Estimated by a model fitted to DFT

compound & space group & system & theory & remark & result \\
\hline
bixbyite Y2O3 & - & Be-Ge pair (Be_Y–Ge_Y) & estimated HSE06 & shallow levels aren't counted & double donor level (+/2+) below Ec 4.64 eV \\
monoclinic ordered Hf0.5Zr0.5O2 & Pc, no. 7 & Zr-F pair (Zr_O–F_i), an ordered alloy & ML-HSE06 & shallow levels aren't counted & double acceptor level (2-/-) below Ec 0.65 eV \\